These calculated values have been blurred a little, so none is exact.

The approximate HSE06 (VASP, unrelaxed) number for the impurity segregation energy from the bulk of the Ga_Si defect with 2 Ge and 2 Si in its coordination shell at site 3 in plane 2 of the Si0.5Ge0.5/a-Ti0.50(Si,Ge)0.50 junction (wide sample 6) is about -0.5 eV.
For the ΔE relative to the closest pair (lowest found, q = -4, d = 4.09 Å) for C on O's site next to Mg on Hf's site in HfZrO4 (Pc, an ordered alloy), the approximate r2SCAN value is -0.6 eV.
The interface segregation energy with respect to a bulk-like site in Si0.5Ge0.5 for Cu as an interstitial at the interface of Si0.5Ge0.5 on Si(110) (0.6×10¹⁴ per cm²) (remark: the alloy is an ordered stand-in), according to approximate r2SCAN, is about -0.2 eV.
We consider vacancy-assisted diffusion of substitutional Zr on Sc sites in bixbyite scandium(III) oxide (2- charge state), for which the approximate r2SCAN maximum E_saddle among steps that move the dopant is about 3.21 eV.
